Machine-learning estimates, not calculations

Os(0001) [P6₃/mmc]/SrCuAs(0001) [P6₃/mmc] by estimated r2SCAN+rVV10 (remark: this method failed a lab check: work of separation) → work of separation 1.36 J/m²
TaN(11-20) [P-62m]/MnPt(101) [P4/mmm] by estimated r2SCAN+rVV10 → work of separation 2.57 J/m²
AlO₂H(100) [Pnma]/GeSe(100) [Pnma] by estimated r2SCAN+rVV10 → work of separation 0.3 J/m²
TbZn(110) [Pm-3m]/ZrSi₂(021) [Cmcm] by estimated r2SCAN+rVV10 → work of separation 2.44 J/m²
LaGa₂(0001) [P6/mmm]/MgH₂(100) [P4₂/mnm] by estimated r2SCAN+rVV10 (remark: this method failed a lab check: work of separation) → work of separation 1.04 J/m²
TaRu(111) [P4/mmm]/ThOTe(001) [P4/nmm] by estimated r2SCAN+rVV10 (remark: this method failed a lab check: work of separation) → work of separation 1.66 J/m²
I41/amd BaCu2O2(001) on Fm-3m TbN(100) by estimated r2SCAN+rVV10 → work of separation 1.35 J/m²
Co₂AlSi₂(0001) [P-3m1]/Y₂Si₂O₇(110) [C2/m] by estimated r2SCAN+rVV10 (remark: this method failed a lab check: work of separation) → work of separation 1.08 J/m²
Ag(001) on YSi(010) (CrB structure) by estimated r2SCAN+rVV10 (remark: this method has passed no lab check, and failed one on pairs that react) → work of separation 1.8 J/m²
P63/mmc Tl(10-11) on Fm-3m ThGe(100) by estimated r2SCAN+rVV10 → work of separation 1.13 J/m²
V₂C(010) [Pbcn]/YbHg(110) [Pm-3m] by estimated r2SCAN+rVV10 → work of separation 2.82 J/m²
Nb₃Se₄(10-10) [P6₃/m]/NdN(100) [Fm-3m] by estimated r2SCAN+rVV10 (remark: this method failed a lab check: work of separation) → work of separation 1.18 J/m²
Pm-3m YbHg(100) on Fm-3m Cu(111) by estimated r2SCAN+rVV10 → work of separation 2.61 J/m²
R-3 MgTiO3(0001) on Pnma ScAlO3(110) by estimated r2SCAN+rVV10 → work of separation 2.21 J/m²
PtGe(001) [Pnma]/HfMo₂(100) [Fd-3m] by estimated r2SCAN+rVV10 → work of separation 4.04 J/m²
Ti₅Si₃(10-10) [P6₃/mcm]/Cu₂SiS₃(010) [Cc] by estimated r2SCAN+rVV10 (remark: this method failed a lab check: work of separation) → work of separation 2.97 J/m²